Machine-learning estimates, not calculations

4H-SiC, Ag on Si's site next to C on Si's site by ML-predicted HSE06 (remark: shallow levels aren't counted) -> transition level for -2/-3 relative to the VBM 2.63 eV
β-Si3N4, single H interstitial and one Ga atom in place of a host Si atom side by side by estimated HSE06 -> binding energy of the complex formed via Ga_Si(-1) + H_i(+1) → Ga_Si–H_i(0) 0.97 eV
ZnTe, -2 state of W on the Zn site paired with a Zn vacancy, zinc-blende by ML-predicted r2SCAN -> migration barrier 1.53 eV
wurtzite GaN, single Cu atom replacing Ga next to the Se-on-N substitution by ML-HSE06 -> neutral binding energy 3.64 eV
wurtzite ZnO, complex of a single Hf atom replacing Zn and the F-on-O substitution at nearest-neighbour separation by ML-predicted HSE06 (remark: shallow levels aren't counted) -> transition level above valence band (+3/+1) 2.32 eV
α-quartz SiO2, nearest-neighbour pair of Ca on the Si sublattice and the C_Si substitutional defect by ML-HSE06 (remark: shallow levels aren't counted) -> transition level above valence band (-1/-2) 3.45 eV
germanium, nearest-neighbor pair of interstitial Ni and a Be atom at an interstitial site by surrogate HSE06 -> energy lowering upon pairing, Be_i(+1) + Ni_i(0) → Be_i–Ni_i(+1) 0.26 eV
zinc-blende ZnSe [F-43m], nearest-neighbour configuration of F occupying one Se site and the Sr_Zn substitutional defect by estimated HSE06 -> fixed-charge binding energy (q = -1) 0.99 eV
litharge-type SnO, Ag_Sn-Ga_O pair by ML-predicted HSE06 -> binding energy (positive if they attract) (Ag_Sn(0) + Ga_O(+3) → Ag_Sn–Ga_O(+3)) 1.29 eV
zinc-blende GaSb, nearest-neighbor pair of a V_Ga vacancy and substitutional O on the Sb sublattice by ML-HSE06 -> complex binding energy, O_Sb(+1) + v_Ga(-1) → O_Sb–v_Ga(0) 1.16 eV
rhombohedral perovskite LaAlO3, As at an O site paired with a Sr atom occupying a La site by ML-estimated HSE06 -> binding energy (positive if they attract) (As_O(+7) + Sr_La(-1) → As_O–Sr_La(+6)) 1.26 eV
rhombohedral LiTaO3, Sb interstitial in the +3 charge state by surrogate HSE06 -> rate-limiting migration barrier 1.98 eV